# Surrogate-model predictions for materials that may not exist (not simulated directly)

Task: estimate the ML-r²SCAN result for hexagonal La4MgMnAl9In9 (P6/mmm).
Answer: bulk modulus 61 GPa